Machine-learning estimates for possibly hypothetical materials (not simulated directly)

Task: estimate the ML-r2SCAN meta-GGA result for cubic CoGa$_7$P$_8$ [F-43m, no. 216].
Answer: vibrational free energy (100 K) 43.6 meV/atom

Task: estimate the ML-r2SCAN meta-GGA result for rhombohedral Sn$_{27}$Ga$_6$Cr$_3$Ti [R-3m, no. 166].
Answer: resistivity times mean free path along best axis 28.2 ×10⁻¹⁶ Ω m²

Q: What does ML-r2SCAN meta-GGA give for monoclinic Al$_3$W$_2$Ti$_4$C$_3$ [C2/c, no. 15]?
A: The resistivity times mean free path along best axis is 17.7 ×10⁻¹⁶ Ω m².

Q: What does ML-r²SCAN+rVV10 give for tetragonal CdCaMg$_2$Se$_4$ [I-4, no. 82]?
A: The Young's modulus is 28.3 GPa.

Task: estimate the ML-r²SCAN+U result for rhombohedral Ti$_2$Al$_6$La$_2$Li$_6$O$_{19}$ [R-3, no. 148] (at T = 300 K).
Answer: median speed (heat carriers) 4.00 km/s

Q: What does ML-r²SCAN+rVV10 with HSE06 band edges give for Ta$_3$N$_5$(110) [Cmcm] on a ZnTe(110) [F-43m] substrate?
A: The conduction offset (film less substrate) is -1.19 eV.

Task: estimate the ML-r²SCAN+U result for LiZnGaF6 [P-4m2].
Answer: net moment 0.000 μB per atom

Task: estimate the ML-r2SCAN meta-GGA result for LaMg9Ni3 [C2/m].
Answer: states at Fermi level 0.549 per eV per atom

Q: What does ML-r2SCAN meta-GGA give for Au2Ga6Al [P-6m2]?
A: The resistivity times mean free path along best axis is 8.7 ×10⁻¹⁶ Ω m².

Q: What does ML-r2SCAN meta-GGA give for tetragonal Au$_2$SrF$_8$ [I422, no. 97]?
A: The Debye temperature is 199 K.

Task: estimate the ML-r2SCAN meta-GGA result for hexagonal Sn$_2$AgIn$_{13}$Mg$_2$ [P-6m2, no. 187].
Answer: absorption of a small sphere in water (700 to 1350 nm) 1.05 μm²/μm³

Q: What does ML-r2SCAN meta-GGA give for monoclinic NaS(CO$_3$)(OH) [Pc, no. 7]?
A: The largest thickness coupling k2 is 6.05 %.

Q: What does ML-r²SCAN+U and HSE06 give for SrAlRuO6 [P312]?
A: The largest longitudinal g is 30 mV m/N.

Q: What does ML-r2SCAN meta-GGA give for Hf3AlSiB2Ru3 [P6322]?
A: The width of hyperbolic range is 0.000 eV.

Task: estimate the ML-r²SCAN + SOC result for triclinic SnZnHg$_2$SeS$_3$ [P1, no. 1].
Answer: valence spin splitting 21.78 meV

Task: estimate the ML-r²SCAN+rVV10 shifted to the HSE06 gap result for K6OBr4 [R-3c].
Answer: efficiency of an ideal solar cell 0.5 μm thick by direct absorption 1.9 %